At the ML model of a dielectric-dependent hybrid + SOC level, the Ba<sub>0.5</sub>Pb<sub>0.5</sub>Ti<sub>0.5</sub>Ge<sub>0.5</sub>O<sub>3</sub>/Ca<sub>0.5</sub>Pb<sub>0.5</sub>SnO<sub>3</sub> heterojunction on Ba<sub>0.5</sub>Ca<sub>0.5</sub>HfO<sub>3</sub>(001) (remark: this method failed a lab check) shows a hole barrier from the first layer into the second of 0.07 eV.
According to an ML model of a dielectric-dependent hybrid + SOC, the β-(Al<sub>0.75</sub>In<sub>0.25</sub>)<sub>2</sub>O<sub>3</sub>/β-AlIn<sub>0.5</sub>Ga<sub>0.5</sub>O<sub>3</sub> heterojunction on β-Al<sub>1.5</sub>Ga<sub>0.5</sub>O<sub>3</sub>(010) (remark: this method failed a lab check) has a hole barrier from the first layer into the second of -0.21 eV.
At the ML model of a dielectric-dependent hybrid + SOC level, Ca0.5Pb0.5HfO3/Ba0.5Pb0.5HfO3 on LaScO3(001) (remark: this method failed a lab check) shows a hole barrier from the first layer into the second of 0.56 eV.
According to an ML model of a dielectric-dependent hybrid + SOC, the potassium niobate/AgNb<sub>0.75</sub>Sb<sub>0.25</sub>O<sub>3</sub> heterojunction on LaScO<sub>3</sub>(001) (remark: this method failed a lab check) has a hole barrier from the first layer into the second of -0.28 eV.
According to an ML model of a dielectric-dependent hybrid + SOC, the Sr<sub>0.5</sub>Pb<sub>0.5</sub>TiO<sub>3</sub>/La<sub>0.5</sub>Y<sub>0.5</sub>Al<sub>0.25</sub>Sc<sub>0.75</sub>O<sub>3</sub> heterojunction on NdScO<sub>3</sub>(001) (remark: this method failed a lab check) has a hole barrier from the first layer into the second of 1.00 eV.
At the ML model of a dielectric-dependent hybrid + SOC level, the BaTi<sub>0.5</sub>Ge<sub>0.5</sub>O<sub>3</sub>/strontium stannate heterojunction on BaTi<sub>0.5</sub>Ge<sub>0.5</sub>O<sub>3</sub>(001) (remark: this method failed a lab check) shows a hole barrier from the first layer into the second of 0.86 eV.
At the ML model of a dielectric-dependent hybrid + SOC level, PbTi0.25Ge0.75O3/SrHfO3 on LaGaO3(001) (remark: this method failed a lab check) shows a hole barrier from the first layer into the second of 1.19 eV.
According to an ML model of a dielectric-dependent hybrid + SOC, the β-Al<sub>0.25</sub>In<sub>0.25</sub>Ga<sub>1.5</sub>O<sub>3</sub>/β-AlIn<sub>0.25</sub>Ga<sub>0.75</sub>O<sub>3</sub> heterojunction on β-Al<sub>0.25</sub>Ga<sub>1.75</sub>O<sub>3</sub>(010) (remark: this method failed a lab check) has a hole barrier from the first layer into the second of 0.10 eV.
According to an ML model of a dielectric-dependent hybrid + SOC, the sodium tantalate/potassium niobate heterojunction on Ba<sub>0.5</sub>Ca<sub>0.5</sub>TiO<sub>3</sub>(001) (remark: this method failed a lab check) has a hole barrier from the first layer into the second of -0.27 eV.
According to an ML model of a dielectric-dependent hybrid + SOC, the Ba<sub>0.5</sub>Sr<sub>0.5</sub>Zr<sub>0.25</sub>Hf<sub>0.75</sub>O<sub>3</sub>/silver niobate heterojunction on SrHfO<sub>3</sub>(001) (remark: this method failed a lab check) has a hole barrier from the first layer into the second of -1.23 eV.
At the ML model of a dielectric-dependent hybrid + SOC level, the Ba<sub>0.5</sub>Ca<sub>0.5</sub>TiO<sub>3</sub>/CaZr<sub>0.75</sub>Ti<sub>0.25</sub>O<sub>3</sub> heterojunction on LaGaO<sub>3</sub>(001) (remark: this method failed a lab check) shows a hole barrier from the first layer into the second of 0.56 eV.
According to an ML model of a dielectric-dependent hybrid + SOC, the lead hafnate/bismuth scandate heterojunction on LaYO<sub>3</sub>(001) (remark: this method failed a lab check) has a hole barrier from the first layer into the second of 0.11 eV.
At the ML model of a dielectric-dependent hybrid + SOC level, the β-Ga<sub>2</sub>O<sub>3</sub>/β-(Al<sub>0.75</sub>Ga<sub>0.25</sub>)<sub>2</sub>O<sub>3</sub> heterojunction on β-Ga<sub>2</sub>O<sub>3</sub>(010) (remark: this method failed a lab check) shows a hole barrier from the first layer into the second of 0.13 eV.
According to an ML model of a dielectric-dependent hybrid + SOC, the lead hafnate/potassium metaantimonate heterojunction on CaHfO<sub>3</sub>(001) (remark: this method failed a lab check) has a hole barrier from the first layer into the second of 1.19 eV.
According to an ML model of a dielectric-dependent hybrid + SOC, the β-(Al<sub>0.625</sub>Ga<sub>0.375</sub>)<sub>2</sub>O<sub>3</sub>/β-Al<sub>0.75</sub>In<sub>0.25</sub>GaO<sub>3</sub> heterojunction on β-Al<sub>1.25</sub>Ga<sub>0.75</sub>O<sub>3</sub>(001) (remark: this method failed a lab check) has a hole barrier from the first layer into the second of -0.24 eV.
At the ML model of a dielectric-dependent hybrid + SOC level, β-Al0.25In0.5Ga1.25O3/β-AlIn0.25Ga0.75O3 on β-Al0.5In0.25Ga1.25O3(−201) (remark: this method failed a lab check) shows a hole barrier from the first layer into the second of 0.43 eV.
According to an ML model of a dielectric-dependent hybrid + SOC, the β-Al<sub>1.25</sub>In<sub>0.25</sub>Ga<sub>0.5</sub>O<sub>3</sub>/β-(In<sub>0.125</sub>Ga<sub>0.875</sub>)<sub>2</sub>O<sub>3</sub> heterojunction on β-AlIn<sub>0.5</sub>Ga<sub>0.5</sub>O<sub>3</sub>(001) (remark: this method failed a lab check) has a hole barrier from the first layer into the second of -0.20 eV.
At the ML model of a dielectric-dependent hybrid + SOC level, the silver niobate/Ba<sub>0.5</sub>Sr<sub>0.5</sub>HfO<sub>3</sub> heterojunction on LaScO<sub>3</sub>(001) (remark: this method failed a lab check) shows a hole barrier from the first layer into the second of 1.19 eV.
According to an ML model of a dielectric-dependent hybrid + SOC, the KTa<sub>0.75</sub>Sb<sub>0.25</sub>O<sub>3</sub>/bismuth scandate heterojunction on CaZrO<sub>3</sub>(001) (remark: this method failed a lab check) has a hole barrier from the first layer into the second of -1.07 eV.
According to an ML model of a dielectric-dependent hybrid + SOC, the Sr<sub>0.5</sub>Pb<sub>0.5</sub>Sn<sub>0.5</sub>Ti<sub>0.5</sub>O<sub>3</sub>/lead metastannate heterojunction on La<sub>0.5</sub>Y<sub>0.5</sub>ScO<sub>3</sub>(001) (remark: this method failed a lab check) has a hole barrier from the first layer into the second of 0.14 eV.
At the ML model of a dielectric-dependent hybrid + SOC level, β-Al0.75Ga1.25O3/β-Al1.25Ga0.75O3 on β-Al1.25In0.25Ga0.5O3(001) (remark: this method failed a lab check) shows a hole barrier from the first layer into the second of 0.14 eV.
According to an ML model of a dielectric-dependent hybrid + SOC, BaTiO3/Ba0.5Sr0.5TiO3 on La0.5Y0.5ScO3(001) (remark: this method failed a lab check) has a hole barrier from the first layer into the second of 0.00 eV.
According to an ML model of a dielectric-dependent hybrid + SOC, the β-(Al<sub>0.75</sub>Ga<sub>0.25</sub>)<sub>2</sub>O<sub>3</sub>/β-(Al<sub>0.375</sub>Ga<sub>0.625</sub>)<sub>2</sub>O<sub>3</sub> heterojunction on β-In<sub>0.25</sub>Ga<sub>1.75</sub>O<sub>3</sub>(001) (remark: this method failed a lab check) has a hole barrier from the first layer into the second of -0.21 eV.
At the ML model of a dielectric-dependent hybrid + SOC level, β-AlGaO3/β-AlIn0.25Ga0.75O3 on β-Al0.5In0.25Ga1.25O3(−201) (remark: this method failed a lab check) shows a hole barrier from the first layer into the second of -0.11 eV.
According to an ML model of a dielectric-dependent hybrid + SOC, the Ba<sub>0.5</sub>Sr<sub>0.5</sub>TiO<sub>3</sub>/PbHf<sub>0.75</sub>Ti<sub>0.25</sub>O<sub>3</sub> heterojunction on SrTiO<sub>3</sub>(001) (remark: this method failed a lab check) has a hole barrier from the first layer into the second of -0.71 eV.
At the ML model of a dielectric-dependent hybrid + SOC level, Ca0.5Pb0.5ZrO3/LaScO3 on SrTiO3(001) (remark: this method failed a lab check) shows a hole barrier from the first layer into the second of 1.15 eV.
At the ML model of a dielectric-dependent hybrid + SOC level, the K<sub>0.5</sub>Ag<sub>0.5</sub>TaO<sub>3</sub>/sodium antimonate heterojunction on NdGaO<sub>3</sub>(001) (remark: this method failed a lab check) shows a hole barrier from the first layer into the second of 1.27 eV.
According to an ML model of a dielectric-dependent hybrid + SOC, the lanthanum scandate/sodium tantalate heterojunction on SrTiO<sub>3</sub>(001) (remark: this method failed a lab check) has a hole barrier from the first layer into the second of 0.34 eV.
At the ML model of a dielectric-dependent hybrid + SOC level, the β-Al<sub>0.5</sub>In<sub>0.5</sub>GaO<sub>3</sub>/β-AlIn<sub>0.5</sub>Ga<sub>0.5</sub>O<sub>3</sub> heterojunction on β-Ga<sub>2</sub>O<sub>3</sub>(010) (remark: this method failed a lab check) shows a hole barrier from the first layer into the second of 0.26 eV.
According to an ML model of a dielectric-dependent hybrid + SOC, the Ba<sub>0.5</sub>Pb<sub>0.5</sub>TiO<sub>3</sub>/K<sub>0.5</sub>Na<sub>0.5</sub>NbO<sub>3</sub> heterojunction on NdScO<sub>3</sub>(001) (remark: this method failed a lab check) has a hole barrier from the first layer into the second of 0.63 eV.
According to an ML model of a dielectric-dependent hybrid + SOC, the strontium germanate/LaGa<sub>0.5</sub>Y<sub>0.5</sub>O<sub>3</sub> heterojunction on Y<sub>0.5</sub>Bi<sub>0.5</sub>ScO<sub>3</sub>(001) (remark: this method failed a lab check) has a hole barrier from the first layer into the second of 0.18 eV.
According to an ML model of a dielectric-dependent hybrid + SOC, the β-AlGaO<sub>3</sub>/β-Ga<sub>2</sub>O<sub>3</sub> heterojunction on β-Al<sub>0.5</sub>Ga<sub>1.5</sub>O<sub>3</sub>(010) (remark: this method failed a lab check) has a hole barrier from the first layer into the second of 0.00 eV.